Machine-learning estimates, not calculations

| formula | space group | system | theory | result |
|---|---|---|---|---|
| wurtzite AlN | - | Ca substituting for Al and substitutional Se on the N site side by side | ML-estimated HSE06 | complex binding energy, Ca_Al(+1) + Se_N(+3) → Ca_Al–Se_N(+4) 1.7 eV |
| diamond-cubic Ge | Fd-3m | substitutional Zn on the Ge site adjacent to a single Pt atom replacing Ge | ML-predicted HSE06 | energy gain upon Pt_Ge(+1) + Zn_Ge(-2) → Pt_Ge–Zn_Ge(-1) 0.89 eV |
| cubic BN | - | nearest-neighbor pair of interstitial Fe and Zr replacing a B atom | ML-HSE06 | binding energy (attraction positive) for Zr_B(+1) + Fe_i(+2) → Zr_B–Fe_i(+3) -0.94 eV |
| β-Ga2O3 | - | complex of Ag substituting for Ga and an Al atom occupying a Ga site | estimated HSE06 | reaction energy gain for Ag_Ga(+1) + Al_Ga(0) → Ag_Ga–Al_Ga(+1) 0.07 eV |